{"compound": "Mg5Tl3Ge5Se3", "space_group": "P4mm", "method": "ML-r2SCAN", "atomisation energy per atom [eV atom⁻¹]": 3.10}
{"compound": "Y4PPdS2", "space_group": "P2/m", "method": "ML-r2SCAN", "interband imaginary permittivity ε″ at 1.25 eV": 10.6}
{"compound": "Ba4OSeS2", "space_group": "P-1", "method": "ML-r2SCAN+rVV10 and r2SCAN", "effective longitudinal optical phonon frequency [meV]": 31.3}
{"compound": "Zr2Mn3Mo6Pd", "space_group": "P6_3/mmc", "method": "ML-r2SCAN", "ρλ figure of merit along the worst transport axis [×10⁻¹⁶ Ω m²]": 28.4}
{"compound": "Ca2TaN3", "space_group": "C2/c", "method": "ML-r2SCAN", "polaronic binding energy of a conduction electron [meV]": 111}
{"compound": "Ca6La6GaCo3Ni3", "space_group": "Im-3", "method": "ML-r2SCAN", "light transmittance τv of a 10 nm layer [%]": 26.0}
{"compound": "MnSiSbS", "space_group": "Pmc2_1", "method": "ML-r2SCAN", "characteristic Debye temperature Θ [K]": 309}
{"compound": "amorphous indium tin silicon oxide (Sn/(In+Sn+Si) = 0.22, Si/(In+Sn+Si) = 0.22)", "method": "ML-r2SCAN+rVV10", "remark": "a learned potential made the glass", "avg. CN of cations": 5.33}
{"compound": "CaLa5Te6", "space_group": "C2/m", "method": "ML-r2SCAN+rVV10", "vt [km/s]": 2.06}
{"compound": "Ti4IrSb2", "space_group": "P-1", "method": "ML-r2SCAN", "widest gap in the phonon density of states [cm^-1]": 6}
{"compound": "TiPdZnAl", "space_group": "Pmmm", "method": "ML-r2SCAN", "absorption cross section per unit volume of a small sphere in water from 400 to 700 nm [μm²/μm³]": 18.3}
{"compound": "Ti4FeZn", "space_group": "P1", "method": "ML-r2SCAN", "optical dielectric constant (imaginary part, 633 nm)": 26.2}
{"compound": "Sc6SO12", "space_group": "R-3", "system": "at 300 K", "method": "ML-r2SCAN", "heat capacity at constant volume (Cv) [MJ/(m³ K)]": 2.80}
{"compound": "AgV3O8", "space_group": "C2/m", "method": "ML-r2SCAN shifted to the HSE06 gap", "Δn (long-wavelength limit)": 0.270}
{"compound": "K2RbBr3", "space_group": "P-3m1", "method": "ML-r2SCAN+rVV10 shifted to the HSE06 gap", "Δn (long-wavelength limit)": 0.0015}
{"compound": "Sc2HfPt3SnSb2", "space_group": "I-4m2", "method": "ML-r2SCAN+rVV10", "total magnetic moment per atom [μB per atom]": 0.000}